Predictions of a model fitted to DFT for possibly hypothetical materials (not first-principles results):

At the ML-r2SCAN meta-GGA level, B2 Mg1 Nb3 Si1 W1 [Fmm2] shows an atomization energy per atom of 6.27 eV per atom. At the ML-r2SCAN meta-GGA level, Ca3 Nb1 O5 [P4̄] shows an atomization energy per atom of 6.06 eV per atom. According to ML-r2SCAN meta-GGA, N28 Zr27 [P3̄m1] has an atomization energy per atom of 7.14 eV per atom. At the ML-r2SCAN meta-GGA level, TiVN3 [P-1] shows an atomization energy per atom of 5.93 eV per atom. At the ML-r2SCAN+rVV10 level, Br2 Cu1 H14 N10 O14 S2 [P1̄] shows an atomization energy per atom of 3.55 eV per atom. According to ML-r2SCAN meta-GGA, AgTi7 [Fm-3m] has an atomization energy per atom of 4.35 eV per atom. According to ML-r2SCAN meta-GGA, Sn3 Te3 Y10 [P6̄2m] has an atomization energy per atom of 4.59 eV per atom. At the ML-r2SCAN meta-GGA level, Co4 Ge5 [P4̄c2] shows an atomization energy per atom of 4.27 eV per atom. According to ML-r2SCAN meta-GGA, Ga2 Mg1 Sc1 [Cmcm] has an atomization energy per atom of 3.28 eV per atom. At the ML-r2SCAN meta-GGA level, Cs1 Na1 Te3 Zr1 [P2₁/c] shows an atomization energy per atom of 3.55 eV per atom. According to ML-r2SCAN meta-GGA, Nb21 Pd1 Pt1 Sr9 [P1̄] has an atomization energy per atom of 4.90 eV per atom. According to ML-r2SCAN meta-GGA, Ag16 Ca1 Cu4 Mg7 [R3̄m] has an atomization energy per atom of 2.81 eV per atom. According to ML-r2SCAN meta-GGA, Ag3 Al13 Ca8 La3 [P2/m] has an atomization energy per atom of 3.48 eV per atom. At the ML-r2SCAN meta-GGA level, La9 O36 P2 Ta3 V4 [C2/c] shows an atomization energy per atom of 6.78 eV per atom. At the ML-r2SCAN meta-GGA level, cherepanovite (rhodium monoarsenide) shows an atomization energy per atom of 4.68 eV per atom. According to ML-r2SCAN meta-GGA, K4U3NiO12 [Im-3m] has an atomization energy per atom of 5.75 eV per atom. According to ML-r2SCAN meta-GGA, Co4Ni8Mg3Ga [Pm-3m] has an atomization energy per atom of 4.09 eV per atom. At the ML-r2SCAN meta-GGA level, Cu2 Si2 Sr7 [Fm3̄m] shows an atomization energy per atom of 2.85 eV per atom. According to ML-r2SCAN meta-GGA, In2 Y1 [Fd3̄m] has an atomization energy per atom of 3.50 eV per atom. At the ML-r2SCAN+rVV10 level, Np2 Rb2 Sr1 Te6 [C2/m] shows an atomization energy per atom of 3.93 eV per atom. At the ML-r2SCAN meta-GGA level, Cu4 Ir1 P10 [R3m] shows an atomization energy per atom of 3.99 eV per atom. According to ML-r2SCAN meta-GGA, Cu3 Mo2 Ni1 [Pmmn] has an atomization energy per atom of 4.52 eV per atom. According to ML-r2SCAN+rVV10, HTaO2 [Pna21] has an atomization energy per atom of 6.41 eV per atom. According to ML-r2SCAN+rVV10, Ni1 Se5 Zr1 [P2₁/m] has an atomization energy per atom of 4.28 eV per atom. At the ML-r2SCAN meta-GGA level, Ca2 O16 S8 V9 Zn1 [P2₁/m] shows an atomization energy per atom of 5.41 eV per atom. At the ML-r2SCAN+rVV10 level, Cs2 O13 Ti6 [C2/m] shows an atomization energy per atom of 6.47 eV per atom. According to ML-r2SCAN+rVV10, Cu3 Ge6 Hg2 Li12 Ni1 [Imm2] has an atomization energy per atom of 2.93 eV per atom. According to ML-r2SCAN+rVV10, Al1 Ga3 Sr3 [Imm2] has an atomization energy per atom of 3.10 eV per atom. At the ML-r2SCAN meta-GGA level, BiSc15V16O64 [C2] shows an atomization energy per atom of 6.40 eV per atom. At the ML-r2SCAN+rVV10 level, Na2 S3 Ti1 [C2/m] shows an atomization energy per atom of 4.27 eV per atom. According to ML-r2SCAN meta-GGA, Ag1 Ir1 Zn6 [Cm] has an atomization energy per atom of 2.47 eV per atom. According to ML-r2SCAN meta-GGA, H3 Li1 Sr1 [Cmc2₁] has an atomization energy per atom of 2.61 eV per atom.